Surrogate-model predictions

Compound; System; Method; Pair binding energy (energy cost of separating the pair) for EF at midgap [eV]
2H-moly disulfide; complex of a Ba substitutional on Mo and a Ti substitutional on Mo (Ba_Mo–Ti_Mo); ML-estimated HSE06 hybrid DFT; 0.53